Surrogate-model predictions for materials that may not exist (not calculations)

Compound & Functional & Electron barrier [eV] \\
\hline
Al (001)–rock salt-structured KBr (110) interface & ML-r2SCAN+rVV10 with HSE06 band edges & 2.43 \\
Ba (110)–BaO-terminated cubic perovskite-structured BaSnO$_3$ (001) interface & ML-r2SCAN+rVV10 with HSE06 band edges & -0.74 \\
Bi(0001) on InTaO4(−111) (wolframite structure) & ML-r2SCAN+rVV10 with HSE06 band edges & 2.02 \\
Cu(001) on La-ended La2SiO5(010) (X1 oxyorthosilicate structure) & ML-r2SCAN+rVV10 with HSE06 band edges & 2.33 \\
Pt (001)–bixbyite-structured Sc$_2$O$_3$ (110) interface & ML-r2SCAN+rVV10 with HSE06 band edges & 3.01 \\
K (110)–Pb-terminated tetragonal perovskite-structured PbTiO$_3$ (100) interface & ML-r2SCAN+rVV10 with HSE06 band edges & 0.47 \\
Cu (111)–Ca-terminated orthorhombic perovskite-structured CaZrO$_3$ (010) interface & ML-r2SCAN+rVV10 with HSE06 band edges & 2.15 \\
Os (0001)–fluorite-structured CeO$_2$ (111) interface & ML-r2SCAN+rVV10 with HSE06 band edges & 0.83 \\
Pd (111)–C (001) (diamond type) interface & ML-r2SCAN+rVV10 with HSE06 band edges & 4.44 \\
Ir (001)–La-terminated X1 oxyorthosilicate-structured La$_2$SiO$_5$ (010) interface & ML-r2SCAN+rVV10 with HSE06 band edges & 3.08 \\
Al (111)–orthorhombic perovskite-structured LaScO$_3$ (001) interface & ML-r2SCAN+rVV10 with HSE06 band edges & 1.71 \\
Cr (110)–rock salt-structured BaO (001) interface & ML-r2SCAN+rVV10 with HSE06 band edges & 0.50 \\
CuAu(101) on Ti-ended CaTiO3(010) (orthorhombic perovskite structure) & ML-r2SCAN+rVV10 with HSE06 band edges & 0.59 \\
Zn (0001)–scheelite-structured BaWO$_4$ (001) interface & ML-r2SCAN+rVV10 with HSE06 band edges & 2.00 \\
NiAl (110)–orthorhombic perovskite-structured CaTiO$_3$ (001) interface & ML-r2SCAN+rVV10 with HSE06 band edges & 0.09 \\
CuZn (110)–ZrO$_2$ (111) (baddeleyite type) interface & ML-r2SCAN+rVV10 with HSE06 band edges & 1.32 \\
Cd (0001)–olivine-structured Mg$_2$SiO$_4$ (100) interface & ML-r2SCAN+rVV10 with HSE06 band edges & 3.17 \\
NiAl (110)–sinoite-structured Si$_2$N$_2$O (010) interface & ML-r2SCAN+rVV10 with HSE06 band edges & 4.09 \\
Re (0001)–scheelite-structured PbWO$_4$ (001) interface & ML-r2SCAN+rVV10 with HSE06 band edges & 1.53 \\
Ru (0001)–rutile-structured MgF$_2$ (110) interface & ML-r2SCAN+rVV10 with HSE06 band edges & 3.10 \\
Au(111) on ThO2(110) (fluorite structure) & ML-r2SCAN+rVV10 with HSE06 band edges & 4.31 \\
CuAu (101)–M′-fergusonite-structured YTaO$_4$ ($\bar{1}$11) interface & ML-r2SCAN+rVV10 with HSE06 band edges & 2.03 \\
Co (0001)–In$_2$O$_3$ (0001) (corundum type) interface & ML-r2SCAN+rVV10 with HSE06 band edges & -0.25 \\
Bi (0001)–SiO$_2$ (110) (rutile type) interface & ML-r2SCAN+rVV10 with HSE06 band edges & 2.85 \\